non-crystalline Bi₀.₆₃In₀.₂₅Ta₀.₁₂O₁.₆₂ / ML-r²SCAN+rVV10 (remark: a learned potential made the glass) / material density 8.1 g/cm3
Ca3 In1 Sn3 [#12], (111̄) slab / ML-r²SCAN+rVV10 / surface formation energy 0.7 J/m²
YInAl2O6 [Pmn21], at 300 K / ML-r²SCAN+rVV10 / κL (isotopically pure) 7 W/mK
ScPt contact to GaAs(110) / ML-DFT-r2SCAN / interfacial energy γ 0.4 J/m²
non-crystalline Te₀.₄₁Ge₀.₂₇Al₀.₂₃Se₀.₀₉ / ML-DFT-HSE06 (remark: a learned potential made the glass) / predicted bandgap without tail states 1.7 eV
TiN(001) on ReO3(110) (rhenium trioxide structure) / ML-r²SCAN+rVV10 (remark: this method failed a lab check) / work of separation 1.8 J/m²
K3 O6 Sb1 Y2 [#12] / ML-PBE0 / predicted energy band gap 4.4 eV
RuB₂ contact to 6H-SiC(0001̄) / ML-r²SCAN with HSE06 band edges (remark: this method failed a lab check) / Schottky barrier height for electrons 1.0 eV
non-crystalline lanthanum silicon yttrium titanium oxynitride (La₀.₇Si₀.₂₁Y₀.₀₅Ti₀.₀₄O₀.₉₇₁N₀.₄₃₆) / ML-DFT-HSE06 (remark: a learned potential made the glass) / predicted Eg including tail states 3.6 eV
N14 Sr6 Ta7 [#148], (31̄2̄4) slab / ML-DFT-PBEsol / WF 2.2 eV
ScPd contact to CdZnTe₂(110) / ML-DFT-r2SCAN / interfacial energy γ 0.0 J/m²
Al1 B2 Ir3 [#51] / ML-DFT-r2SCAN / enthalpy of formation -0.5 eV/atom